These notes report only estimates from a machine-learned model of what the named methods would give, not calculations or measurements. Some random noise has been added.

Result for $\mathrm{H_{O}}$-$\mathrm{Cu_{i}}$ in ceria (CeO$_2$) (No. 225), surrogate HSE06 level, binding energy E$_b$ (neutral pair from neutral constituents, energy cost of separating the pair): about 2.0 eV.
Our surrogate HSE06 estimate of the binding energy E_b for neutral pair from neutral constituents (energy released on pairing) for O on As's site next to O on As's site in zinc-blende GaAs (F-43m) is 0.56 eV.
In this work, the binding energy (positive if they attract) (between neutral defects) for the tantalum–silicon complex (Taᵢ–Si_B) in hexagonal boron nitride at the surrogate HSE06 level is 1.34 eV.
In this work, the binding energy of the complex (positive means attraction) for neutral pair from neutral constituents for Ag on In's site next to Hf on In's site in InGaZnO4 (P2/m, an ordered alloy) at the surrogate HSE06 level is 2.2 eV.
In surrogate HSE06, the E_bind (neutral pair from neutral constituents, positive if bound) associated with a vacancy of Ca next to Zn on Ca's site in CaF2 (Fm-3m) is 0.5 eV.
Going by surrogate HSE06, the association energy (energy released on pairing, with all species neutral) for one fluorine atom adsorbed on the sheet directly beside the lanthanum-on-Te substitution in monolayer MoTe$_2$ should be about 3.15 eV.
We report the surrogate HSE06 binding energy (positive if they attract) (between neutral defects) for H on O's site next to Si on O's site in rutile TiO2 (P42/mnm) as -1.3 eV.
If you need the E<sub>bind</sub> (> 0 is attractive) for neutral defects for Sb on O's site next to interstitial Ag in wurtzite BeO (P63mc), surrogate HSE06 gives about 4.1 eV.
This section concerns a pair made of Co in an interstitial position and Mg at the Sc position in cubic Sc2O3, whose binding energy of the complex (positive means attraction) for neutral defects in surrogate HSE06 is 5.20 eV.
Result for a titanium interstitial defect complexed with a vanadium interstitial defect in boron nitride (F-43m), surrogate HSE06 level, binding energy of the complex (energy cost of separating the pair) for neutral defects: about 3.4 eV.
What does surrogate HSE06 give for the pairing energy (neutral pair from neutral constituents, energy cost of separating the pair) of the complex formed by a Bi-on-Sn substitution and Au in an interstitial position ($\mathrm{Bi_{Sn}}$–$\mathrm{Au_{i}}$) in α-SnO? 0.41 eV.
For a vacancy–Se defect pair (V_{O}–Se_{O}) in C-type yttrium sesquioxide, the surrogate HSE06 pairing energy for neutral pair from neutral constituents (energy cost of separating the pair) is 1.6 eV.
For the pair binding energy (energy cost of separating the pair) for neutral pair from neutral constituents for the Si_F–Sb_F complex in cubic CaF₂, the surrogate HSE06 value is 1.6 eV.
The binding energy (positive if they attract) (between neutral defects) that surrogate HSE06 assigns to indium replacing titanium paired with the tungsten interstitial in rutile TiO2 is about 3.5 eV.
Applied to the Sc_{i}–Pt_{Si} center in zircon-type ZrSiO4, surrogate HSE06 gives the binding energy (positive if they attract) (between neutral defects) as about 7.3 eV.
Applied to a Cr–Ta defect pair (Cr_i–Ta_i) in gallium arsenide, surrogate HSE06 gives the binding energy (positive if they attract) (between neutral defects) as 1.4 eV.
With the surrogate HSE06 functional, the binding energy (positive if they attract) (between neutral defects) for the Ta interstitial adjacent to a substitutional Bi impurity at the S site in zinc-blende ZnS (F-43m, no. 216) works out to 3.5 eV.
